Estimates, from a fitted model

Columns: ML-estimated band gap energy [eV]; ML-estimated bulk modulus K [GPa]; ML-estimated formation enthalpy [eV atom⁻¹]; ML-estimated melting point [K]; ML-estimated Debye temperature θ_D [K]
Dy₃Ga₀.₄Al₀.₆FeSe₇ = 1.09 61 -1.5 1500 232
Cs₃KMo₂O₈ = 4.68 25 -2.2 1200 201
Cd₄LuB₃Se₁₀ = 2.08 38 -0.64 1100 184
RuCu₂O₄ = 0.56 160 -0.9 1300 377
Cd₀.₅₂Cu₀.₄₈O = 1.54 120 -1.0 1400 340
H₃Ge₀.₂ZnC₃.₈PO₃N₂ = 3.55 18 -0.68 680 300
CsCeCdSe2.82Te0.18 = 2.31 24 -1.6 1400 157
Au₂K₂CCl₁₂ = 2.31 11 -0.8 420 131